Output of a DFT surrogate for known or invented materials:

With an ML model of the study of adsorption in HSE06+D4 (starting from r²SCAN's structures), we obtain for a (010)-oriented surface of Ag2ZnGeS4 (Pmn21) a ΔE_H* (HSE06+D4) of 1.25 eV. With an ML model of the study of adsorption in HSE06 (starting from r²SCAN's structures), we obtain for the (11-20) surface of TiMoSe2S2 (P3m1) a hydrogen adsorption energy calculated with the HSE06 hybrid functional of -0.82 eV. With ML-RPBE, we obtain for a (110)-oriented surface of Bi4Mn6O19 (I23) an E_ads(O) from RPBE of 2.42 eV. Calculations on the (0001) surface of Ca2BeZn3Sb4 (P-3m1) with ML-RPBE yield an E_ads(H) from RPBE of 0.55 eV. Calculations on a (101)-oriented surface of CrPt (P4/mmm) with ML-RPBE yield an E_ads(N) from RPBE of -0.41 eV. Calculations on the (01-12) surface of RuAu6In3 (R-3) with ML-RPBE yield an E_ads(H) from RPBE of -0.10 eV. Calculations on a (111)-oriented surface of iridium (Ir) (Fm-3m) with an ML model of the study of adsorption in HSE06 (starting from r²SCAN's structures) yield an E_ads of CO (HSE06) of -2.12 eV. Calculations on a (311)-oriented surface of Mn2FeNiGe2 (C2/m) with an ML model of the study of adsorption in HSE06+D4 (starting from r²SCAN's structures) yield a ΔE_H* (HSE06+D4) of -0.83 eV. Calculations on a (0001)-oriented surface of Y4AuC2S (P-6m2) with ML-r2SCAN yield a r²SCAN ΔE_ads(N) of -1.98 eV. With ML-r2SCAN, we obtain for a (111)-oriented surface of LaFeRhSi2 (P4/nmm) a r²SCAN ΔE_ads(C) of 2.28 eV. With ML-RPBE, we obtain for a (22-1)-oriented surface of La5GdV3 (Cm) an E_ads(N) from RPBE of -2.29 eV. Calculations on a (10-12)-oriented surface of Zn5Ag (P-3m1) with ML-RPBE yield an E_ads(O) from RPBE of 0.42 eV. With an ML model of the study of adsorption in HSE06+D4 (starting from r²SCAN's structures), we obtain for the (210) surface of C13Bi24 (P-3) an E_ads of CO (HSE06+D4) of -0.67 eV. Calculations on the (001) surface of CaTe5 (P2/m) with ML-r2SCAN yield a r²SCAN ΔE_ads(H) of 0.57 eV. With ML-RPBE, we obtain for a (110)-oriented surface of Ta2MnB2 (P4/mbm) a *CH3 adsorption energy ΔE from RPBE of -0.17 eV. With ML-r2SCAN, we obtain for the (111) surface of AuSn2 (Fm-3m) a r²SCAN ΔE_ads(H) of 0.27 eV. With ML-r2SCAN, we obtain for the (110) surface of GeAg2Zn (Fm-3m) an adsorption energy of NH3 calculated with the r²SCAN functional of -0.53 eV. Calculations on a (131)-oriented surface of Fe4Ni (Fmmm) with ML-r2SCAN yield an adsorption energy of OH calculated with the r²SCAN functional of -1.07 eV. Calculations on a (001)-oriented surface of TiMnSe (P4/nmm) with ML-r2SCAN yield a r²SCAN ΔE_ads(Cl) of -0.10 eV. With an ML model of the study of adsorption in HSE06 (starting from r²SCAN+rVV10's structures), we obtain for a (010)-oriented surface of Y24Ni5Bi2Ir5 (P1) a sulfur adsorption energy calculated with the HSE06 hybrid functional of -3.65 eV. Calculations on the (0001) surface of Cs2Zr2Sb (R-3m) with an ML model of the study of adsorption in HSE06+D4 (starting from r²SCAN+rVV10's structures) yield an E_ads of CO (HSE06+D4) of -0.48 eV. Calculations on a (130)-oriented surface of Fe28Be3Ge5 (Cm) with ML-RPBE yield an E_ads(C) from RPBE of 1.46 eV. With an ML model of the study of adsorption in HSE06 (starting from r²SCAN's structures), we obtain for a (11-26)-oriented surface of Ni4O (R-3) a hydrogen adsorption energy calculated with the HSE06 hybrid functional of -0.84 eV. Calculations on a (121)-oriented surface of lanthanum indate (LaInO3) (Pnma) with an ML model of the study of adsorption in HSE06 (starting from r²SCAN's structures) yield a hydrogen adsorption energy calculated with the HSE06 hybrid functional of -0.48 eV. With ML-RPBE, we obtain for a (11-21)-oriented surface of URuAl (P-62m) a *CO adsorption energy ΔE from RPBE of -1.62 eV. Calculations on a (001)-oriented surface of Mn2FeAl3 (P4/mmm) with an ML model of the study of adsorption in HSE06 (starting from r²SCAN's structures) yield a hydrogen adsorption energy calculated with the HSE06 hybrid functional of -0.60 eV. Calculations on a (10-11)-oriented surface of Hf2Fe3Co (R-3m) with ML-RPBE yield an E_ads(H) from RPBE of -0.70 eV. With ML-RPBE, we obtain for a (112)-oriented surface of Y2Ag4AlSi3 (P-4m2) an E_ads(C) from RPBE of 2.66 eV. With ML-RPBE, we obtain for a (-111)-oriented surface of NiTb9Po15 (P-1) an E_ads(N) from RPBE of 0.55 eV. With ML-RPBE, we obtain for a (100)-oriented surface of MgNi2Ga (Fm-3m) a *CH3 adsorption energy ΔE from RPBE of 0.65 eV. Calculations on the (01-13) surface of K2BaMnV2O8 (P-3m1) with ML-r2SCAN yield a r²SCAN ΔE_ads(N) of 1.86 eV. With ML-RPBE, we obtain for a (11-20)-oriented surface of ScW2In2C2 (P31m) an E_ads(O) from RPBE of -1.69 eV.